Predictions of a model fitted to DFT for possibly hypothetical materials (not first-principles results):

## trigonal AlHf6N19Y24 [P3m1]
ML-DFT-r2SCAN results
ρ(300 K): 62 μΩ-cm

## Fe2Ge [P6/mmm]
ML-DFT-PBEsol results
ρ(300 K): 24.8 μΩ-cm

## orthorhombic Ga3Sn7 [Cmmm]
ML-PBEsol+SOC results
ρ(300 K): 18.8 μΩ-cm

## orthorhombic FeMn2Si6 [Pmmm]
ML-DFT-r2SCAN results
ρ(300 K): 58 μΩ-cm